According to ML-r²SCAN, quasi-harmonic to first order, Al10Si2O19 in Pm has a mean linear thermal expansion coefficient at 300 K from r2SCAN of 3 ppm/°C.
According to ML-r²SCAN, quasi-harmonic to first order, CeNd3O8 in I4/mmm, tetragonal has a mean linear thermal expansion coefficient at 300 K from r2SCAN of 10 ppm/°C.
According to ML-r²SCAN, Al16Si7B16S in P-1, triclinic has a mean linear CTE at 300 K of 7 ppm/°C.
According to ML-r²SCAN, quasi-harmonic to first order, Sc3Cu3Sb4 in I-43d, cubic has a mean linear thermal expansion coefficient at 300 K from r2SCAN of 15 ppm/°C.
According to ML-r²SCAN, MnCo6P4 in P-4, tetragonal has a mean linear CTE at 300 K of 10 ppm/°C.
At the ML-r²SCAN level, DyScSn2O7 in Fd-3m, cubic shows a mean linear CTE at 300 K of 9 ppm/°C.
According to ML-r²SCAN, quasi-harmonic to first order, Sc3Ni2B28 in P4/mmm, tetragonal has a mean linear thermal expansion coefficient at 300 K from r2SCAN of 6 ppm/°C.
At the ML-r²SCAN, quasi-harmonic to first order level, SrFeO3 in Pm-3m, cubic shows a mean linear thermal expansion coefficient at 300 K from r2SCAN of 15 ppm/°C.
At the ML-r²SCAN, quasi-harmonic to first order level, NiBeTe in Aea2, orthorhombic shows a mean linear thermal expansion coefficient at 300 K from r2SCAN of 11 ppm/°C.
At the ML-r²SCAN, quasi-harmonic to first order level, GdB3O6 in Ibam, orthorhombic shows a mean linear thermal expansion coefficient at 300 K from r2SCAN of 5 ppm/°C.
According to ML-r²SCAN, quasi-harmonic to first order, ZnHf2O5 in Cmc2_1, orthorhombic has a mean linear thermal expansion coefficient at 300 K from r2SCAN of 4 ppm/°C.
At the ML-r²SCAN, quasi-harmonic to first order level, HfV2C2 in R-3m, rhombohedral shows a mean linear thermal expansion coefficient at 300 K from r2SCAN of 5 ppm/°C.
According to ML-r²SCAN, quasi-harmonic to first order, YCu5B2 in Immm, orthorhombic has a mean linear thermal expansion coefficient at 300 K from r2SCAN of 13 ppm/°C.
According to ML-r²SCAN, quasi-harmonic to first order, ScNb4Se8 in C2, monoclinic has a mean linear thermal expansion coefficient at 300 K from r2SCAN of 9 ppm/°C.
At the ML-r²SCAN, quasi-harmonic to first order level, kesterite Ag2ZnSnTe4 shows a mean linear thermal expansion coefficient at 300 K from r2SCAN of 8 ppm/°C.
According to ML-r²SCAN, quasi-harmonic to first order, SrGeN2 in Pna2_1, orthorhombic has a mean linear thermal expansion coefficient at 300 K from r2SCAN of 7 ppm/°C.